Values estimated by a neural network:

Within ML-r2SCAN, Sr2ZnTiS5 in Cmc21 is found to have a largest harvesting figure of 0.34 GPa.
Within ML-r²SCAN+rVV10 and r²SCAN, Cu2MgSiTe3Se in Cm is found to have a largest harvesting figure of 0.14 GPa.
Ba4Mn3O3(BO3)3(CO3) in P63 was studied in ML-r²SCAN+U and HSE06, where its largest harvesting figure equals 0.48 GPa.
Y3BO6 (yttrium oxyborate) in C222 was studied in ML-r2SCAN, where its largest harvesting figure equals 2.14 GPa.
Ca4OBr6 in P63mc was studied in ML-r2SCAN, where its largest harvesting figure equals 0.05 GPa.
Within ML-r²SCAN+U and HSE06, ZnCoGeO4 in P4122 is found to have a largest harvesting figure of 0.00 GPa.
Within ML-r2SCAN, BaThSi11P6N in C2 is found to have a largest harvesting figure of 1.17 GPa.
Within ML-r2SCAN, Ba4OCl6 (barium oxychloride) in P1 is found to have a largest harvesting figure of 0.71 GPa.
ZnGaAlS2Se2 in P1 was studied in ML-r²SCAN+rVV10 and r²SCAN, where its largest harvesting figure equals 0.26 GPa.
Within ML-r2SCAN, Li2PbO3 in Cmc21 is found to have a largest harvesting figure of 11.23 GPa.
AsNF2 in Cmc21 was studied in ML-r²SCAN+rVV10 and r²SCAN, where its largest harvesting figure equals 0.93 GPa.
KCdWTe2Cl3 in R3 was studied in ML-r²SCAN+rVV10 and r²SCAN, where its largest harvesting figure equals 0.29 GPa.